Surrogate-model predictions

cubic Co(100) on orthorhombic Sb2S3(100) by surrogate r2SCAN+rVV10 (remark: this method failed a lab check: work of separation) -> work of separation 2.2 J/m²
rhombohedral PdCoO2(0001) on hexagonal Pd2Ge(10-10) by surrogate r2SCAN+rVV10 -> work of separation 3.96 J/m²
tetragonal Pr2O2Te(101) on tetragonal HfGeO4(112) by surrogate r2SCAN+rVV10 -> work of separation 1.18 J/m²
hexagonal Tm(10-11) on orthorhombic RuAs2(001) by surrogate r2SCAN+rVV10 (remark: this method failed a lab check: work of separation) -> work of separation 3.82 J/m²
ζ-Fe2N-type V2C(110) with a NiAl(110) overlayer by surrogate r2SCAN+rVV10 (remark: this method has passed no lab check, and failed one on pairs that react) -> work of separation 3.59 J/m²
cubic Cu(111) on rhombohedral KErTe2(0001) by surrogate r2SCAN+rVV10 (remark: this method failed a lab check: work of separation) -> work of separation 0.36 J/m²
orthorhombic VB(111) on monoclinic As2Te3(100) by surrogate r2SCAN+rVV10 (remark: this method failed a lab check: work of separation) -> work of separation 1.21 J/m²
tetragonal MgGeAs2(100) on monoclinic YNbO4(010) by surrogate r2SCAN+rVV10 -> work of separation 0.58 J/m²
W(110) [Im-3m] on orthorhombic RuSb2(110) by surrogate r2SCAN+rVV10 (remark: this method failed a lab check: work of separation) -> work of separation 2.82 J/m²
tetragonal NbP(103) on rhombohedral RbTmS2(10-14) by surrogate r2SCAN+rVV10 (remark: this method failed a lab check: work of separation) -> work of separation 0.72 J/m²
rhombohedral B13C2(0001) on cubic Ac(100) by surrogate r2SCAN+rVV10 -> work of separation 2.96 J/m²
TaN(11−20) (ε-TaN type) with a RuAl(110) overlayer by surrogate r2SCAN+rVV10 (remark: this method has passed no lab check, and failed one on pairs that react) -> work of separation 3.15 J/m²
P-3m1 Mg3Sb2(0001) on R-3m Sr2NBr(0001) by surrogate r2SCAN+rVV10 -> work of separation 0.33 J/m²
cubic CoSi2(111) on tetragonal Ta2Ni(211) by surrogate r2SCAN+rVV10 -> work of separation 4.74 J/m²
orthorhombic NiGe(101) on monoclinic TiO(001) by surrogate r2SCAN+rVV10 -> work of separation 2.35 J/m²
orthorhombic Cr3C(011) on orthorhombic ZrSi(010) by surrogate r2SCAN+rVV10 -> work of separation 4.07 J/m²
trigonal Ti3O(0001) on rhombohedral PtTe(0001) by surrogate r2SCAN+rVV10 -> work of separation 2.57 J/m²
cubic Pb(100) on hexagonal Mo2GaC(0001) by surrogate r2SCAN+rVV10 -> work of separation 2.75 J/m²
orthorhombic LaGaO3(100) on orthorhombic SrSnO3(101) by surrogate r2SCAN+rVV10 -> work of separation 1.77 J/m²
orthorhombic Ca3SiO(100) on cubic ZnS(110) by surrogate r2SCAN+rVV10 -> work of separation 1.34 J/m²
cubic FeRh(100) on cubic TiRu(100) by surrogate r2SCAN+rVV10 -> work of separation 5.48 J/m²
orthorhombic CuSbS2(001) on tetragonal Zr3GeO8(101) by surrogate r2SCAN+rVV10 -> work of separation 0.98 J/m²
Fm-3m PtSn2(111) on Pm-3m KZnF3(110) by surrogate r2SCAN+rVV10 (remark: this method failed a lab check: work of separation) -> work of separation 0.43 J/m²
orthorhombic LaYO3(100) on rhombohedral KDyS2(10-14) by surrogate r2SCAN+rVV10 -> work of separation 1.01 J/m²